To the reader: each result here is what a machine-learned model estimates the named functional would give, not a calculation or measurement. Some random noise has been added.

Entry for a single Ta interstitial and Ta at an interstitial site side by side in CdTe: ML-predicted HSE06 pair binding energy (energy of the isolated neutral defects minus that of the neutral pair) = 3.4 eV.
In this work, the pairing energy (isolated neutral defects minus neutral pair, positive if bound) for the 1NN complex of As substituting for O with Sc at a site normally held by Si in orthorhombic Si2N2O at the ML-predicted HSE06 level is 0.68 eV.
The ML-predicted HSE06 prediction for the neutral complex binding energy of Ga occupying one B site paired with substitutional C on the N site at nearest-neighbour distance in BN (F-43m) is about 0.7 eV.
Modelling Al at a site normally held by La paired with a single Sr atom replacing La at nearest-neighbour distance in La2O3 (P-3m1) (remark: all defects neutral) with ML-predicted HSE06, one finds that the pairwise binding energy is 0.75 eV.
Applied to H substituting for O and Ca on the Sc sublattice in adjacent positions in the Sc2O3 (Ia-3) lattice, ML-predicted HSE06 gives the neutral complex binding energy as 1.29 eV.
